ML-r²SCAN predicts that BaCd2O3 (space group Immm) (at 300 K) has a thermal-conductivity-weighted median phonon group velocity of 2.35 km/s.
ML-r2SCAN+rVV10 predicts that NbSb₃S₈ (space group Cm, No. 8) (300 K) has a thermal-conductivity-weighted median phonon group velocity of 2.11 km/s.
ML-r2SCAN+rVV10 gives Mn₃PtS₈ (space group R3̄m, No. 166) (300 K) a thermal-conductivity-weighted median phonon group velocity of 2.89 km/s.
ML-r²SCAN gives NaIO₃ (space group R3c, No. 161) (300 K) a thermal-conductivity-weighted median phonon group velocity of 1.96 km/s.
ML-r²SCAN predicts that SrHfTeO₆ (space group P3̄1c, No. 163) (300 K) has a thermal-conductivity-weighted median phonon group velocity of 2.47 km/s.
ML-r²SCAN predicts that Ca₂Ta₂O₇ (space group P422, No. 89) (300 K) has a thermal-conductivity-weighted median phonon group velocity of 2.86 km/s.
ML-r²SCAN predicts that Pm2TeSO (space group P42/mcm) (at 300 K) has a thermal-conductivity-weighted median phonon group velocity of 2.33 km/s.
ML-r²SCAN gives Er₂Ru₂O₇ pyrochlore (300 K) a thermal-conductivity-weighted median phonon group velocity of 3.17 km/s.
ML-r²SCAN predicts that K2CdAu4O4 (space group Ibam) (at 300 K) has a thermal-conductivity-weighted median phonon group velocity of 1.173 km/s.
ML-r²SCAN gives Al4N2Te3 (space group C2/m) (at 300 K) a thermal-conductivity-weighted median phonon group velocity of 2.44 km/s.
ML-r²SCAN predicts that Nb3GaPbO10 (space group C2/c) (at 300 K) has a thermal-conductivity-weighted median phonon group velocity of 2.21 km/s.
ML-r²SCAN predicts that SrGa4O7 (space group P-1) (at 300 K) has a thermal-conductivity-weighted median phonon group velocity of 2.59 km/s.